Surrogate-model predictions for materials that may not exist:

[an ML model of the study of a defect (r²SCAN+rVV10, against HSE06's band edges)] MgBeSn2As4 in I-4, Mo on Sn's site (remark: further charges may be stable): defect's formation energy in mid-gap, under the growth that favours it = 2.52 eV
[ML-r²SCAN with HSE06 band edges] La2MgGeO6 in R-3, Li on Mg's site, in the growth that favours it most (remark: further charges may be stable): formation energy with Fermi level in mid gap = -0.77 eV
[ML-r²SCAN+rVV10 with HSE06 band edges] Zn2TeSe in #160, F replacing Se (FSe), at the defect's most favorable μ limit (remark: further charges may be stable): formation energy with Fermi level in mid gap = 1.47 eV
[ML-r²SCAN+rVV10 with HSE06 band edges] Ag2BeSnSe4 in #121, H in an interstitial position (H_i), at the defect's most favorable μ limit (remark: further charges may be stable): formation energy with Fermi level in mid gap = 1.31 eV